Estimates, from a fitted model

For each compound: ML-estimated band gap [electron volts]; ML-estimated Debye temperature [K]; ML-estimated highest phonon frequency [cm⁻¹]
BiAgTeS = 0.31 162 230
monoclinic GdV<sub>2</sub>Ag<sub>3</sub>O<sub>8</sub> [C2/m] = 2.5 272 860
tetragonal Al<sub>0.16</sub>Ga<sub>1.84</sub>HgS<sub>4</sub> [I-4] = 2.9 249 420
MgP2 [Pnnm] = 2.0 414 480
K<sub>2</sub>TiCu<sub>2</sub>Se<sub>4</sub> = 1.7 215 330
CdInSbSe = 0.63 186 190
TiCN2 = 1.7 572 1500
Sr(AsO3)2 = 5.1 492 750